# Machine-learning estimates for materials that may not exist

With ML-r²SCAN+rVV10, we obtain for Zn3GeAs2S2 [No. 115] (at 300 K) a lattice thermal conductivity κ_l in the absence of isotopic disorder of 17.5 W/(m K). With ML-r²SCAN+rVV10, we obtain for Mg2ZnCdGe2S8 [No. 62] a bulk elastic modulus of 48.2 GPa.